Estimated by a model fitted to DFT

Within surrogate HSE, Zn on C's site next to interstitial Na in 4H-SiC (P63mc) is found to have a binding energy (positive if they attract) (Zn_C(-2) + Na_i(+1) → Zn_C–Na_i(-1)) of 1.44 eV.

Within ML-estimated HSE, the (Ca(Ga)–Mo(Ga)) defect complex in β-Ga2O3 (C2/m) is found to have a binding energy (positive if they attract) (between neutral defects) of 2.9 eV.

The (Ge(In)–Se(O)) defect complex in bixbyite In2O3 was studied in ML-HSE, where its binding energy (positive if they attract) (Fermi level at mid-gap) equals 0.39 eV.

The (Be(i)–F(i)) defect complex in alpha-quartz SiO2 was studied in surrogate HSE, where its binding energy (positive if they attract) (Fermi level at mid-gap) equals 3.1 eV.

Within ML-predicted HSE, the (Be(Al)–Li(Al)) defect complex in corundum (Al2O3) is found to have a binding energy (positive if they attract) (between neutral defects) of 0.93 eV.

The (Y(Mo)–V(S)) defect complex in 2H-MoS2 (P6_3/mmc) was studied in ML-predicted HSE, where its binding energy (positive if they attract) (Fermi level at the conduction band's bottom) equals -0.02 eV.

F on O's site next to La on Si's site in HfSiO4 (I41/amd) was studied in ML-HSE, where its binding energy (positive if they attract) (Fermi level at mid-gap) equals 1.39 eV.

Within ML-estimated HSE, the (I(Ge)–N(i)) defect complex in Ge is found to have a binding energy (positive if they attract) (Fermi level at the valence band's top) of 0.78 eV.

Ba on Hf's site next to interstitial Fe in HfO2 (Pca21) was studied in ML-estimated HSE, where its binding energy (positive if they attract) (Ba_Hf(-2) + Fe_i(+1) → Ba_Hf–Fe_i(-1)) equals 0.73 eV.

The (Ca(W)–Ni(i)) defect complex in 2H-WSe2 (P6_3/mmc) was studied in surrogate HSE, where its binding energy (positive if they attract) (Ca_W(-2) + Ni_i(0) → Ca_W–Ni_i(-2)) equals 1.04 eV.

Within estimated HSE, the (La(Ga)–O(i)) defect complex in GaN is found to have a binding energy (positive if they attract) (La_Ga(0) + O_i(-2) → La_Ga–O_i(-2)) of 0.8 eV.

The (In(Si)–O(Si)) defect complex in Si was studied in ML-HSE, where its binding energy (positive if they attract) (In_Si(-1) + O_Si(+1) → In_Si–O_Si(0)) equals 1.78 eV.

Li on In's site next to Mg on Ga's site in InGaZnO4 (P2/m) (an ordered alloy) was studied in ML-HSE, where its binding energy (positive if they attract) (Li_In(-2) + Mg_Ga(-1) → Li_In–Mg_Ga(-3)) equals -0.67 eV.

As on N's site next to F on N's site in Si2N2O (Cmc21) was studied in ML-estimated HSE, where its binding energy (positive if they attract) (As_N(0) + F_N(0) → As_N–F_N(0)) equals 0.82 eV.

The (N(O)–Y(Zn)) defect complex in ZnO was studied in ML-HSE, where its binding energy (positive if they attract) (Fermi level at the valence band's top) equals -1.36 eV.

Within ML-estimated HSE, the (C(O)–Co(i)) defect complex in A-La2O3 is found to have a binding energy (positive if they attract) (C_O(-2) + Co_i(+1) → C_O–Co_i(-1)) of 1.12 eV.